Values estimated by a neural network (not simulated directly)

Ta2Ti2AlAgC2 (space group Pmmn) was studied in ML-r²SCAN, where its average linear thermal expansion coefficient at 300 K equals 7.0 ppm/°C.
the Lu-Ag compound LuAg11 (space group Pm-3m) was studied in ML-r2SCAN, quasi-harmonic to first order, where its average linear CTE at 300 K (r2SCAN) equals 19.1 ppm/°C.
Within ML-r²SCAN, the Ba-Ca-Ir compound BaCa7Ir16 (space group P4/mbm) is found to have an average linear thermal expansion coefficient at 300 K of 8.9 ppm/°C.
Within ML-r²SCAN, the hafnium thallium tin nitride Hf6Tl3Sn3N (space group Fd-3m) is found to have an average linear thermal expansion coefficient at 300 K of 11.8 ppm/°C.
the Pt-In compound Pt2In (space group Cmcm) was studied in ML-r2SCAN, quasi-harmonic to first order, where its average linear CTE at 300 K (r2SCAN) equals 11.8 ppm/°C.
Ba13Se9S3 (space group R3) was studied in ML-r2SCAN, quasi-harmonic to first order, where its average linear CTE at 300 K (r2SCAN) equals 14.7 ppm/°C.
Within ML-r2SCAN, quasi-harmonic to first order, manganese disilicide (space group P6222) is found to have an average linear CTE at 300 K (r2SCAN) of 9.0 ppm/°C.
the Ni-Ga compound Ni5Ga6 (space group Immm) was studied in ML-r²SCAN, where its average linear thermal expansion coefficient at 300 K equals 14.8 ppm/°C.
Within ML-r2SCAN+rVV10, Ni4Te3Se (space group P-43m) is found to have an average linear thermal expansion coefficient at 300 K of 10.8 ppm/°C.
Within ML-r2SCAN, quasi-harmonic to first order, the nickel iridium phosphide Ni2IrP (space group Cmcm) is found to have an average linear CTE at 300 K (r2SCAN) of 10.2 ppm/°C.
Within ML-r²SCAN, the Pt-Mn compound PtMn2 (space group Fm-3m) is found to have an average linear thermal expansion coefficient at 300 K of 11.7 ppm/°C.
Within ML-r2SCAN, quasi-harmonic to first order, VCoNiGa (space group I-4m2) is found to have an average linear CTE at 300 K (r2SCAN) of 9.9 ppm/°C.
Within ML-r2SCAN, quasi-harmonic to first order, Hf6NiGeC4 (space group P4/mbm) is found to have an average linear CTE at 300 K (r2SCAN) of 6.7 ppm/°C.
U6Ta3Te5Se10 (space group P21/m) was studied in ML-r2SCAN, quasi-harmonic to first order, where its average linear CTE at 300 K (r2SCAN) equals 11.3 ppm/°C.
Within ML-r2SCAN, quasi-harmonic to first order, copper(II) sulphide (space group P213) is found to have an average linear CTE at 300 K (r2SCAN) of 12.0 ppm/°C.
Within ML-r²SCAN, AsFeCoSi (space group F-43m) is found to have an average linear thermal expansion coefficient at 300 K of 11.0 ppm/°C.
Within ML-r²SCAN, Be13C5N2 (space group R3m) is found to have an average linear thermal expansion coefficient at 300 K of 7.6 ppm/°C.
Mg2Cu17 (space group R-3m) was studied in ML-r2SCAN, quasi-harmonic to first order, where its average linear CTE at 300 K (r2SCAN) equals 15.4 ppm/°C.
Ca2LaZrO6 (space group Pc) was studied in ML-r2SCAN+rVV10, quasi-harmonic to first order, where its average linear CTE at 300 K (r2SCAN) equals 9.8 ppm/°C.
Within ML-r2SCAN, quasi-harmonic to first order, YTiMnCrCo2 (space group Imma) is found to have an average linear CTE at 300 K (r2SCAN) of 10.2 ppm/°C.
Within ML-r2SCAN, quasi-harmonic to first order, CuSnOS (space group P4/nmm) is found to have an average linear CTE at 300 K (r2SCAN) of 20.0 ppm/°C.
Within ML-r²SCAN, the lead vanadium oxide PbV2O7 (space group P-31c) is found to have an average linear thermal expansion coefficient at 300 K of 7.4 ppm/°C.
Ni2SiO4 (space group Fd-3m) was studied in ML-r2SCAN, quasi-harmonic to first order, where its average linear CTE at 300 K (r2SCAN) equals 5.8 ppm/°C.
Zn3Rh (space group Pm-3n) was studied in ML-r2SCAN, quasi-harmonic to first order, where its average linear CTE at 300 K (r2SCAN) equals 14.0 ppm/°C.